Surrogate-model predictions for real and hypothetical materials (not calculations)

rhombohedral SnBa3SeS3 [#160]; ML-HSE06; predicted lowest direct bandgap: 1.96 eV
orthorhombic AgNb [#67]; ML-r²SCAN; cohesive energy Ec including the spin-orbit interaction: 4.53 eV per atom